Estimates, from a fitted model

Table. ML-estimated bulk modulus [GPa].
BTa0.4As0.6O4 = 54
Nd0.1La1.9C3N6 = 83
Cu2ScYSr2O7 = 117
tetragonal Sn0.96Ti0.04O2 (P4_2/mnm) = 210
Ba3Sc2Si3O12 = 113
NbBa3As3O = 39.7
Sr3Si2O7 = 91
trigonal CaBa2Sb2 (P-3m1) = 27.9
MoNa2Se3 = 31.4
NiHf2BaO6 = 155
rhombohedral Bi0.8Sb1.2Te3 (R-3m) = 38.4
Nd0.05Tm0.95CoO3 = 209
hexagonal Dy3Mn3SiPt2 (P-62m) = 100
Na4Sr = 7.7
Tm2Ir4O11 = 201
tetragonal CeN3Si (P4mm) = 154
K(RhSb3)4 (Im-3) = 90
LaSiS3F = 53
LiCl2O6 = 15.8
Sr(HO)2 = 31.8
SeO = 18.6
HgCu3 = 119
SmC4Cd2 = 77
Sc6O = 76
GaCr2 = 156
CuBr2O6 = 23.2
Sm5Ge3TeCl3O8 = 75
Ca5SO4 = 93
Mn5Si0.97P0.03B2 = 169
NiTa5Li3O15 = 161
Rh6TmSmS12 = 121
Al2Gd2BaSe7 = 45.1